BaCa₄Mg₅In₂Au₂ [C2, no. 5] by ML-DFT-r2SCAN -> root mean square (RMS) electron velocity on the Fermi surface 3.84 ×10⁵ m/s